Surrogate-model predictions for possibly hypothetical materials (not calculations)

La5Ga2Sn (I4/mcm) by ML-hybrid DFT (HSE06) => estimated band gap E_g 0.0 eV